Surrogate-model predictions

ML-predicted r2SCAN+rVV10 run on Fm-3m Ag(110) on F-43m BeTe(100) (remark: this method failed a lab check: work of separation) finished: work of separation = 1.15 J/m²
ML-predicted r2SCAN+rVV10 run on Nb2C(01−11) covered by Ta(110) (remark: this method has passed no lab check, and failed one on pairs that react) finished: work of separation = 4.43 J/m²
ML-predicted r2SCAN+rVV10 run on FeNi(100)/TiO2(110) [P42/mnm] interface (remark: this method failed a lab check: work of separation) finished: work of separation = 1.88 J/m²
ML-predicted r2SCAN+rVV10 run on Sr2Nb5O9(001)/AgLaOS(102) interface (remark: this method failed a lab check: work of separation) finished: work of separation = 1.32 J/m²
ML-predicted r2SCAN+rVV10 run on TiSe2(0001)/Gd2BiO2(101) interface finished: work of separation = 0.91 J/m²
ML-predicted r2SCAN+rVV10 run on Ti(10-11)/CuAu3(111) interface finished: work of separation = 3.94 J/m²
ML-predicted r2SCAN+rVV10 run on Y(0001) on CaZrO3(001) (orthorhombic perovskite structure) (remark: this method failed a lab check: a work of adhesion's change between two substrates) finished: work of separation = 1.79 J/m²
ML-predicted r2SCAN+rVV10 run on NdHg(110)/ZrRh3(111) interface finished: work of separation = 3.08 J/m²
ML-predicted r2SCAN+rVV10 run on LaGa2(0001)/monoclinic MoO2(100) interface finished: work of separation = 2.6 J/m²
ML-predicted r2SCAN+rVV10 run on YH2(111)/TiTc(110) interface finished: work of separation = 2.49 J/m²
ML-predicted r2SCAN+rVV10 run on Pm-3m MgPd(100) on P-6m2 MoC(10-10) finished: work of separation = 3.41 J/m²
ML-predicted r2SCAN+rVV10 run on Pm(0001)/ScSi(001) interface finished: work of separation = 2.21 J/m²